Estimated by a model fitted to DFT

Compound, Theory, Remark, Work of separation W_sep [J m⁻²]
BaF2(111) covered by CuPd(110), ML-r2SCAN+rVV10, this method failed a lab check: a work of adhesion's change between two substrates, 0.63
P-6m2 LiPd(10-10) deposited on Cmcm YGe3(010), ML-r2SCAN+rVV10, -, 3.11
P6_3/mmc Hf(0001) deposited on I4/mmm Sr4P2O(101), ML-r2SCAN+rVV10, this method failed a lab check: work of separation, 1.58
P-3m1 Co2AlSi2(11-20) deposited on I4/mcm Hf2Si(001), ML-r2SCAN+rVV10, -, 3.99
Fd-3m Bi2Ru2O7(100) deposited on Fm-3m Pd(111), ML-r2SCAN+rVV10, -, 1.75
P6_3/mmc C(0001) deposited on I4_1/amd MoB(001), ML-r2SCAN+rVV10, -, 0.41
P-3m1 TiTe2(0001) deposited on P-3m1 BaMg2Bi2(0001), ML-r2SCAN+rVV10, this method failed a lab check: work of separation, 0.44
P6_3/m Nb3S4(11-20) deposited on P-3m1 SiTe2(0001), ML-r2SCAN+rVV10, -, 0.57